According to ML-r2SCAN, Pb12SnCa3S16 (R-3m) has a high-frequency dielectric constant ε_∞ (r2SCAN) of 11.0.
At the ML-r2SCAN level, glassy Nb0.39Al0.35B0.26O1.89 (remark: a learned potential made the glass) shows a static k value of 10.9.